Surrogate-model predictions

Formula, Method, Remark, Work of separation [J m-2]
trirutile Bi2MgO6(110) on top of cubic CsPbF3(110), ML-predicted r2SCAN+rVV10, -, 1.2
Fd-3m YIr2(111) on P63mc GaN(0001)B, ML-predicted r2SCAN+rVV10, this method failed a lab check: work of separation, 4.6
Fm-3m Ag(111) on I4/mmm VNi3(001), ML-predicted r2SCAN+rVV10, -, 3.2
cubic LaSe(100) on top of tetragonal W5Si3(100), ML-predicted r2SCAN+rVV10, -, 2